Surrogate-model predictions

A nearest-neighbor pair of silicon replacing an aluminum atom and a Si_Al substitution in α-Al2O3 was studied in surrogate HSE06, where its E_B (neutral) equals 2.34 eV.
Substitutional Li on the Hf site next to a single Mn atom replacing Zr in HfZrO4 (Pc) (an ordered alloy) was studied in ML-HSE06, where its Fermi-level-dependent binding energy at mid-gap equals -0.18 eV.
Within ML-HSE06, a single Al vacancy and the P-on-N substitution on neighbouring sites in wurtzite AlN is found to have an energy released by the reaction P_N(0) + v_Al(0) → P_N–v_Al(0) of 3.4 eV.
C at an interstitial site and substitutional Ag on the Si site side by side in c-Si was studied in estimated HSE06, where its binding energy at E_F = the valence band's top equals 1.21 eV.
Within ML-HSE06, a complex of Nb substituting for Si and substitutional Nb on the Si sublattice in α-quartz SiO2 is found to have a binding energy in the neutral charge state of 1.1 eV.
Within ML-HSE06, the nearest-neighbour configuration of interstitial Ni and Cd substituting for Ga in wurtzite GaN is found to have a complex binding energy, Cd_Ga(-1) + Ni_i(+1) → Cd_Ga–Ni_i(0) of 0.85 eV.
Within ML-estimated HSE06, a nearest-neighbor pair of substitutional Ta on the Si sublattice and a Sn_Si substitution in β-Si3N4 is found to have a fixed-charge binding energy for Sn_Si(0) + Ta_Si(-1) → Sn_Si–Ta_Si(-1) of 1.45 eV.
Within ML-estimated HSE06, Ba on Zn's site next to Ca on In's site in crystalline InGaZnO4, with Ga and Zn ordered in rows is found to have a binding energy evaluated at the conduction band's bottom of 0.1 eV.
Within ML-estimated HSE06, Ga occupying one Ge site immediately neighbouring O at a site normally held by Ge in quartz-type GeO2 is found to have a binding energy (attraction positive) for Ga_Ge(-1) + O_Ge(+1) → Ga_Ge–O_Ge(0) of 1.35 eV.
F on O's site next to Ta on Si's site in hafnon, HfSiO4 was studied in ML-estimated HSE06, where its reaction energy gain for F_O(-1) + Ta_Si(-2) → F_O–Ta_Si(-3) equals 1.25 eV.
Within ML-estimated HSE06, the Ca_Zr-Cd_Zr complex in monoclinic ZrO2 is found to have a binding energy associated with Ca_Zr(0) + Cd_Zr(-1) → Ca_Zr–Cd_Zr(-1) of 1 eV.
The Be-on-Hf substitution in the first coordination shell of a single Be atom replacing Hf in monoclinic HfO2 was studied in ML-estimated HSE06, where its reaction energy gain for Be_Hf(-2) + Be_Hf(-2) → Be_Hf–Be_Hf(-4) equals -0.43 eV.
Within surrogate HSE06, an interstitial N atom with the In-on-Sc substitution as its nearest neighbour in bixbyite Sc2O3 is found to have a binding energy (attraction positive) for In_Sc(0) + N_i(+2) → In_Sc–N_i(+2) of 0.18 eV.
Within ML-estimated HSE06, the Be interstitial immediately neighbouring a single C atom replacing S in molybdenite (MoS2) (P63/mmc) is found to have a complex binding energy for total charge 0 of 3.2 eV.
The 1NN complex of Zr substituting for B with Li at a site normally held by B in bulk hexagonal BN was studied in estimated HSE06, where its pair binding energy at total charge 0 equals 2.16 eV.
The Ge_Al-Se_O complex in rhombohedral perovskite LaAlO3 was studied in ML-predicted HSE06, where its binding energy with pair and constituents neutral equals 0.26 eV.
Substitutional oxygen on the carbon sublattice paired with a Se_Si substitution in 4H-SiC (P63mc) was studied in surrogate HSE06, where its binding energy (positive if they attract) (O_C(0) + Se_Si(0) → O_C–Se_Si(0)) equals 2.44 eV.
Within ML-estimated HSE06, Sn on the Ge sublattice next to interstitial Ni in SiGe, ordered as zinc blende (the real alloy is random) is found to have a binding energy in the neutral charge state of 0.07 eV.
Interstitial Mn immediately neighbouring an extra Mn atom between lattice sites in bixbyite In2O3 was studied in ML-predicted HSE06, where its defect-pair binding energy for Mn_i(+2) + Mn_i(+2) → Mn_i–Mn_i(+4) equals -0.87 eV.
Within ML-estimated HSE06, a fluorine atom at an interstitial site beside a hafnium atom occupying a gallium site in beta-Ga2O3 is found to have a neutral binding energy of 3.81 eV.
Substitutional titanium on the carbon sublattice beside hafnium substituting for carbon in cubic diamond (C) was studied in ML-predicted HSE06, where its binding energy for E_F pinned at mid-gap equals -0.18 eV.
Within surrogate HSE06, substitutional C on the La site next to F occupying one O site in hexagonal La2O3 is found to have a binding energy (positive if they attract) (C_La(-5) + F_O(+1) → C_La–F_O(-4)) of 1.27 eV.
The La_B-N_i pair in zinc-blende BAs was studied in estimated HSE06, where its binding energy associated with La_B(0) + N_i(0) → La_B–N_i(0) equals 0.33 eV.
Within ML-HSE06, a nearest-neighbor pair of a beryllium atom at an interstitial site and a fluorine atom occupying an oxygen site in sinoite (Si2N2O) is found to have a binding energy of the complex formed via F_O(-1) + Be_i(0) → F_O–Be_i(-1) of 0.69 eV.
Within ML-estimated HSE06, the Re_Ga-Se_As pair in zinc-blende GaAs is found to have a neutral-state association energy of 0.75 eV.
Within surrogate HSE06, the Zr-on-Zn substitution and the F-on-O substitution side by side in B4 ZnO is found to have a complex binding energy with E_F at mid-gap of -1.17 eV.
The nearest-neighbour pair of the P_Si substitutional defect and W substituting for Zr in zircon-type ZrSiO4 was studied in ML-HSE06, where its neutral complex dissociation energy equals 0.99 eV.